Calculated results with some random noise added

approximate HSE06 predicts that an In–Sr defect pair (In_Hf–Sr_Hf) in monoclinic hafnium dioxide (remark: the host may rearrange around In_Hf–Sr_Hf(0); the host may rearrange around In_Hf–Sr_Hf(-1)) has a trap level Et − Ev (0/-) of 0.88 eV.